Calculated results with some random noise added

| formula | case | theory | 0/-1 level relative to the VBM [eV] |
|---|---|---|---|
| monoclinic HfO2 | Sr_Hf-Ta_Hf pair | approximate HSE06 | 0.83 |